ML estimates for real and hypothetical materials

formula; functional; remark; work of separation per unit area [J/m²]
P4/mmm MnIr(101) on Pmmn RuB2(100); ML-r2SCAN+rVV10; this method failed a lab check; 4.48
MoTe2(001) (P2_1/m) on top of Pt2Te3(0001) (R-3m); ML-r2SCAN+rVV10; this method failed a lab check; 0.36
ZrGeO4(001) (I4_1/a) on top of Nb4AlC3(0001) (P6_3/mmc); ML-r2SCAN+rVV10; this method failed a lab check; 2.86
I4/mcm Cr5B3(101) on C2/c BiVO4(11-1); ML-r2SCAN+rVV10; this method failed a lab check; 2.34